Properties predicted by machine learning for known or invented materials (not calculations).

Crystal & Case & Functional & Heat of solution from its element [eV] \\
\hline
bismuth-II & dilute Ru impurity & ML-r2SCAN+rVV10 & 1.9 \\